Within ML-r²SCAN+rVV10, the CsLiC2 (101) surface (Pnma, No. 62) is found to have a specific surface energy of 0.3 J m-2. The (30-4) surface of (CO2)2(CrO3) (P21) was studied in ML-r²SCAN+rVV10, where its specific surface energy equals 0.2 J m-2. Within ML-r2SCAN meta-GGA, Na2Mg2Si5O13 (C2/m, No. 12) is found to have a conduction-band effective mass of 0.5 m0. Within ML-r²SCAN with HSE06 band edges, PdAs2 on AlN(10-10) (remark: this method failed a lab check) is found to have an electron Schottky barrier of 2.8 eV. Within ML-HSE06 hybrid DFT, CdGdCu2O2Se2 (P4mm) is found to have an estimated band gap E_g of 0.0 eV. Within ML-HSE06 + spin-orbit coupling, Al0.0625Ga0.9375As0.4375P0.5625/MgSe on AlAs(001) (remark: this method failed a lab check) is found to have a conduction band offset ΔE_c (positive if lower in Al0.0625Ga0.9375As0.4375P0.5625) of 0.1 eV. Within ML-r²SCAN, quasi-harmonic to first order, NbGa3B2 (P-1, No. 2) is found to have a r2SCAN-calculated average linear thermal expansivity at T = 300 K of 11 ppm/°C. GeCO3 (P2/c, No. 13) was studied in ML-r²SCAN+U, where its conduction-band effective mass equals 1.9 m0. SrLaPbVO4N2 (P1) was studied in ML-evGW0, where its estimated band gap E_g equals 3.2 eV. Ge7Si (P-43m, No. 215) was studied in ML-HSE06 hybrid DFT, where its estimated band gap E_g equals 0.8 eV. the BaCa4Zn (101) surface (P4/mmm, No. 123) was studied in ML-r2SCAN meta-GGA, where its vacuum work function equals 2.7 eV. a Sr(001)/Zr-terminated SrZrO3(010) stack was studied in ML-r²SCAN+rVV10 with HSE06 band edges, where its electron Schottky barrier equals 0.3 eV. Er on Sc's site in ScAl3C3 (P63/mmc) (in the growth that favours it most) was studied in ML-r²SCAN with HSE06 band edges (remark: further charges may be stable), where its formation energy (E_F = E_g/2) equals -0.1 eV. Ba2Al2CuPdAu2 (R3m, No. 160) was studied in ML-r2SCAN meta-GGA, where its estimated band gap E_g equals 0.0 eV. Pr3CeO (Pm-3m, No. 221) was studied in ML-r²SCAN+rVV10 (remark: 4f levels left out), where its estimated band gap E_g equals 0.0 eV. Within an ML model of a learned potential, glassy Si0.6Al0.32Y0.08O1.096N0.47 is found to have a ρ of 2.9 g/cm³.